README: all listed values are machine-learned estimates of what the stated method would give and should not be cited as calculations or measurements. Some random noise has been added.

The pair binding energy obtained with ML-estimated HSE06 for the Sn vacancy next to an extra S atom between lattice sites in litharge-type SnO (remark: all defects neutral) is 0.4 eV.
According to ML-estimated HSE06, the neutral-pair binding energy for the nearest-neighbour configuration of an interstitial Hf atom and the Ta_Si substitutional defect in hafnon, HfSiO4 equals 0.08 eV.
Using ML-estimated HSE06, we find that the binding energy (neutral pair relative to its separate neutral parts, positive if bound) for an extra Ta atom between lattice sites and Ni substituting for La side by side in hexagonal La2O3 is about 4.96 eV.
The ML-estimated HSE06 functional places the neutral binding energy (referenced to the two isolated neutral defects, positive if pairing is favoured) for the 1NN complex of Zr on the W sublattice with Sb substituting for Se in bulk 2H-WSe2 at 0.5 eV.
Using ML-estimated HSE06, we find that the pair dissociation energy (energy needed to split the neutral pair into isolated neutral defects) for Ni at an interstitial site and one Ag atom in place of a host Zn atom on neighbouring sites in zinc-blende ZnTe is about 2.0 eV.
For the neutral-pair binding energy (positive when the pair is more stable than its separate neutral parts) of Fe at a site normally held by Si and an extra Sc atom between lattice sites side by side in SiC (P63mc), ML-estimated HSE06 yields 4.83 eV.
The ML-estimated HSE06 number for the defect-pair binding energy of interstitial S paired with Ga at a site normally held by W at nearest-neighbour distance in bulk 2H-WSe2 (remark: all defects neutral) is 1.26 eV.
In this work, the neutral-pair binding energy (positive when the pair is more stable than its separate neutral parts) for the 1NN complex of the Mn interstitial with the Cl interstitial in In0.5Ga0.5As, with In and Ga in alternate (001) planes (the real alloy is mostly random) at the ML-estimated HSE06 level is 0.64 eV.
As for a single Ca atom replacing Ge and one Nb atom in an interstitial position side by side in rutile GeO2, the binding energy (neutral pair relative to its separate neutral parts, positive if bound) with ML-estimated HSE06 comes out at about 6.05 eV.
The ML-estimated HSE06 data give the binding energy (separated minus paired, all defects neutral) for one Sc atom in an interstitial position directly beside the Fe_i defect in bixbyite Y2O3 as about 0.94 eV.
The ML-estimated HSE06 value of the neutral-state binding energy for substitutional As on the Si site with a single C atom replacing N as its nearest neighbour in β-Si3N4 is 4.8 eV.
